Rough figures, taken from calculations and perturbed at random

approximate HSE06 run on monoclinic HfO2, Mg occupying one Hf site next to interstitial Li (remark: at or just beyond a band edge in HSE06) finished: transition level above valence band (-1/-2) = 5.85 eV